Properties predicted by machine learning for known or invented materials (not calculations):

Mg₁₀Si₃O₁₄F₄ (P1̄) / ML-r2SCAN / electronic dielectric permittivity εel (r2SCAN meta-GGA) 2.55
Ba₄Cu₃ (I4̄3d), (100)-oriented surface / ML-r2SCAN / E_ads of H₂O (r2SCAN) -0.69 eV
Sc₂Zn₂Co₃Ge₆ (C2/m) / ML-r2SCAN / Drude plasma frequency 2.80 eV
Ga₀.₈₇₅In₀.₁₂₅As/AlAs heterostructure, strained to GaSb (110) / ML-HSE06+SOC (remark: this method failed a lab check) / conduction band offset Ec(AlAs) − Ec(In₀.₁₂₅Ga₀.₈₇₅As) 0.86 eV